formula; theory; interface energy [J/m2]
InAlAs2(001) with a Zr2Cu overlayer; ML-DFT-r2SCAN; -0.65
6H-SiC(000-1) with a ScIr overlayer; ML-DFT-r2SCAN; 1.73
Rh2Ge on InGaAs2(110); ML-DFT-r2SCAN; 0.63
H-terminated diamond(111) with a CoAl overlayer; ML-DFT-r2SCAN; 1.07
6H-SiC(0001) with a CaGe overlayer; ML-DFT-r2SCAN; 1.86
TiCr2 on diamond(001); ML-DFT-r2SCAN; 3.10
Ga2AsP(001) with a Gd3Si5 overlayer; ML-DFT-r2SCAN; -0.16
Si(110) with a PdSn4 overlayer, with interfacial Au; ML-DFT-r2SCAN; 0.65